Estimates from a network trained on simulations for possibly hypothetical materials.

Compound & Space group & Case & Functional & Remark & Result \\
\hline
Hf-Pt compound HfPt2 & I4/mmm & (001) surface & ML-DFT-r2SCAN & - & work function 4.86 eV \\
In0.5625Al0.25Ga0.1875As/In0.5625Al0.4375P on In0.25Al0.75As(001) & - & - & ML-HSE06+SOC & this method failed a lab check & hole barrier from the first layer into the second 0.61 eV \\
Th-Ni-Al compound ThNi4Al8 & P-3m1 & (01-12) surface & ML-DFT-r2SCAN & - & surface energy 1.73 J/m² \\
Yb2Pt2Pb & P4/mbm & (210) surface & ML-DFT-r2SCAN & - & surface energy 1.04 J/m² \\
Ta-Cr compound Ta5Cr & C2/m & - & ML-DFT-r2SCAN & - & plasma frequency 6.04 eV \\
InSbS & Cm & Sb vacancy & ML-r2SCAN+rVV10 with HSE06 band edges & further charges may be stable & transition level above valence band (0/-1) 0.77 eV \\
MgBa3O4 (magnesium barium oxide) & I4/mmm & - & ML-DFT-r2SCAN & - & formation energy -2.65 eV per atom \\
BeB2O4 & P1 & - & ML-DFT-r2SCAN & - & hole mass 3.00 m_e \\
Fm-3m CoSi2(111) on R-3m Bi2Te3(0001), fit 2 & - & - & ML-r2SCAN+rVV10 with HSE06 band edges & this method failed a lab check & electron barrier -0.65 eV \\
Ba2Ni4SnB4O13 & P1 & - & ML-DFT-HSE06 & - & electronic permittivity 3.47 \\
R-3m SmSI(0001) on I4/mmm Ba2ZnN2(110) & - & - & ML-r2SCAN+rVV10 & this method failed a lab check & work of separation 0.33 J/m² \\
Tl2S5 (thallium sulfide) & P212121 & - & ML-r2SCAN+rVV10 & - & mean electron effective mass 1.19 electron masses \\
Nd2Re3Si4 (neodymium rhenium silicide) & P21/c & (110) surface & ML-DFT-r2SCAN & - & work function 2.80 eV \\
a-(La2O3)0.724(SiO2)0.276 & - & - & ML-r2SCAN+rVV10 & a learned potential made the glass & density 5.85 g/cm³ \\
Na3La2CeS6 (sodium lanthanum cerium sulfide) & C2/m & - & ML-r2SCAN+rVV10 & - & bulk modulus 45.3 GPa \\
a-Ge20As19Te45S16 & - & - & ML-r2SCAN+rVV10 & a learned potential made the glass & density 4.82 g/cm³ \\